ML estimates for real and hypothetical materials.

* CaSb2F12 [P-1, triclinic], F_i: ML-r2SCAN+rVV10 with HSE06 band edges (remark: further charges may be stable) transition level above valence band (+1/0) 1.71 eV
* YOF [R-3m], Cr on O's site: ML-r2SCAN with HSE06 band edges (remark: further charges may be stable) transition level above valence band (+1/0) 3.77 eV
* MgCaSi [Pnma, orthorhombic], Cr_Ca: ML-r2SCAN with HSE06 band edges (remark: further charges may be stable) transition level above valence band (+1/0) 0.01 eV
* Mo2FeRbO8 [P-3, trigonal], Al_O: ML-r2SCAN with HSE06 band edges (remark: further charges may be stable) transition level above valence band (+1/0) 3.27 eV
* cuprite Cu2O, Cl_O: ML-HSE06 (remark: further charges may be stable) transition level above valence band (+1/0) 0.55 eV
* Zr2CrO12P2 [Pbcn, orthorhombic], Cr_Zr: ML-r2SCAN with HSE06 band edges (remark: further charges may be stable) transition level above valence band (+1/0) 1.39 eV
* SnCaN2 [I-42d, tetragonal], Sb_Sn: ML-DD-RSH-CAM (remark: further charges may be stable) transition level above valence band (+1/0) 2.65 eV
* SnBeAg2S4 [I-4, tetragonal], Al_Be: ML-r2SCAN with HSE06 band edges (remark: further charges may be stable) transition level above valence band (+1/0) 2.04 eV
* anosovite-type Ta3N5, Te_N: ML-HSE06 (remark: further charges may be stable) transition level above valence band (+1/0) 2.26 eV
* YF3 [P63/m, No. 176], yttrium-site manganese: ML-HSE06 (remark: further charges may be stable) transition level above valence band (+1/0) 2.52 eV
* IrP2 [P21/c, monoclinic], O_P: ML-DD-RSH-CAM (remark: further charges may be stable) transition level above valence band (+1/0) 0.66 eV
* chalcopyrite Ga0.5Al0.5N, Mn_Ga: ML-r2SCAN with HSE06 band edges (remark: further charges may be stable) transition level above valence band (+1/0) 1.58 eV
* SnBaS3 [Pnma, orthorhombic], Zr_Sn: ML-HSE06 (remark: further charges may be stable) transition level above valence band (+1/0) 0.08 eV
* MgSO4 [Cmcm, orthorhombic], Cu_Mg: ML-HSE06 (remark: further charges may be stable) transition level above valence band (+1/0) 0.19 eV
* Be2Na4K2O5 [P42/mnm, tetragonal], Cr_Be: ML-r2SCAN with HSE06 band edges (remark: further charges may be stable) transition level above valence band (+1/0) 2.64 eV
* SrSn4As6O24 [R-3, rhombohedral], F_O: ML-r2SCAN with HSE06 band edges (remark: further charges may be stable) transition level above valence band (+1/0) 3.60 eV
* AlBiO3 [R3c, rhombohedral], Ti_Al: ML-DD-RSH-CAM (remark: further charges may be stable) transition level above valence band (+1/0) 3.62 eV
* BeLi2O2 [I4/mmm, tetragonal], V_O: ML-DD-RSH-CAM (remark: further charges may be stable) transition level above valence band (+1/0) 5.51 eV
* CuBi2KS4 [Cmc21, orthorhombic], Fe_Cu: ML-r2SCAN with HSE06 band edges (remark: further charges may be stable) transition level above valence band (+1/0) 1.39 eV
* Ag3SnP7 [P21/m], interstitial P: ML-r2SCAN with HSE06 band edges (remark: further charges may be stable) transition level above valence band (+1/0) 0.53 eV
* Ag2P3 [C2/m, monoclinic], Te_P: ML-r2SCAN with HSE06 band edges (remark: further charges may be stable) transition level above valence band (+1/0) 0.89 eV
* Ga2MgO4 [Imma, orthorhombic], Al_Mg: ML-r2SCAN with HSE06 band edges (remark: further charges may be stable) transition level above valence band (+1/0) 4.52 eV
* Hf3SiO8 [I-42m], F on O's site: ML-r2SCAN with HSE06 band edges (remark: further charges may be stable) transition level above valence band (+1/0) 5.54 eV
* BeZn3Se4 [I-42m, tetragonal], Zn_Se: ML-r2SCAN with HSE06 band edges (remark: further charges may be stable) transition level above valence band (+1/0) 1.64 eV